Surrogate-model predictions for known or invented materials

| compound | space group | system | theory | remark | result |
|---|---|---|---|---|---|
| ML WSi₂N₄ on a Zn (10-10) electrode | - | - | ML-r2SCAN+rVV10 | - | unrelaxed work of separation W_sep 0.3 J m⁻² |
| triclinic MgTi₂O₄ | #1 | - | ML-r2SCAN+U | - | electron effective mass m* 4 m₀ |
| junction between PbTiO₃ and PbTi₀.₂₅Ge₀.₇₅O₃, coherently strained to (001)-oriented BaSnO₃ | - | - | an ML model of a dielectric-dependent hybrid + SOC | this method failed a lab check | valence band offset E_v(PbTiO₃) − E_v(PbTi₀.₂₅Ge₀.₇₅O₃) 0.2 eV |
| orthorhombic CaIn | #63 | - | ML-DFT (r2SCAN) | without LO-TO splitting | highest Γ-point phonon frequency 182 cm^-1 |
| In0.4375Al0.5625As/In0.6875Ga0.3125As0.5P0.5 on GaAs(001) | - | - | ML-HSE06 + SOC | this method failed a lab check | conduction band offset E_c(In₀.₆₈₇₅Ga₀.₃₁₂₅As₀.₅P₀.₅) − E_c(In₀.₄₃₇₅Al₀.₅₆₂₅As) -0.5 eV |
| PdCu on 6H-SiC(000-1) | - | - | ML-r2SCAN with HSE06 band edges | this method failed a lab check | electron injection barrier 1.1 eV |
| Rb3AgMgSe2I2 | I-4m2 | (107) surface | ML-DFT (r2SCAN) | - | γ_surf 0.2 J m⁻² |
| Mg₂La/α-Ga₂O₃ (0001) interface | - | - | ML-r2SCAN with HSE06 band edges | this method failed a lab check | electron injection barrier -0.2 eV |
| tetragonal HfZrTiIn | #129 | - | ML-DFT (r2SCAN) | - | bulk modulus B_0 101 GPa |
| cubic Cu₃VS₄ | #215 | calculated at 300 K | ML-DFT (r2SCAN) | - | isotope-pure lattice thermal conductivity (LTC) 9 W/(m K) |
| Ca (111)/Y-terminated YB₂ (0001) stack | - | - | ML-r2SCAN+rVV10 | this method failed a lab check | separation work 1.5 J m⁻² |
| Zr2PdPt5 | Pbam | - | ML-DFT (r2SCAN) | - | formation energy -1.1 eV per atom |